Estimated by a model fitted to DFT

* P63/mmc LiNbO2(0001) on P41212 SiO2(101): ML-estimated r²SCAN+rVV10 separation work 1.8 J/m^2
* PtSn$_2$(111) deposited on BaSnO$_3$(100): ML-estimated r²SCAN+rVV10 (remark: this method failed a lab check: work of separation) separation work 1.1 J/m^2
* Na(110) deposited on PrMg$_2$(100): ML-estimated r²SCAN+rVV10 separation work 0.9 J/m^2
* Cu$_3$Sn(001) deposited on SiTe$_2$(0001): ML-estimated r²SCAN+rVV10 separation work 0.7 J/m^2